Properties predicted by machine learning for known or invented materials (not simulated directly).

At the ML-r2SCAN+rVV10 level, WC-type MoP(101̄0) on top of hexagonal GaN(101̄0), lattice match 3 (remark: this method failed a lab check) shows a work of separation W_sep of 1.8 J m⁻².
According to ML-r2SCAN+rVV10, Pnnm FeP2(010) on Imm2 SrSi6N8(100) (remark: this method failed a lab check) has a work of separation W_sep of 2.1 J m⁻².
According to ML-r2SCAN+rVV10, tetragonal MnIr(112) on top of rhombohedral RbDyO₂(0001) (remark: this method failed a lab check) has a work of separation W_sep of 0.5 J m⁻².
According to ML-r2SCAN+rVV10, Fd-3m Y2Ti2O7(110) on F-43m GaP(110) (remark: this method failed a lab check) has a work of separation W_sep of 0.7 J m⁻².
According to ML-r2SCAN+rVV10, cubic BAs(100) on top of orthorhombic BiInO₃(110) (remark: this method failed a lab check) has a work of separation W_sep of 2.1 J m⁻².
At the ML-r2SCAN+rVV10 level, cubic Ge(100) on top of orthorhombic BaMgF₄(010) (remark: this method failed a lab check) shows a work of separation W_sep of 0.4 J m⁻².
According to ML-r2SCAN+rVV10, rhombohedral PtTe(0001) on top of orthorhombic SrV₂O₆(100) (remark: this method failed a lab check) has a work of separation W_sep of 0.2 J m⁻².
At the ML-r2SCAN+rVV10 level, R-3m RbNdSe2(10-14) on P63/mmc Ru(10-10) (remark: this method failed a lab check) shows a work of separation W_sep of 1.8 J m⁻².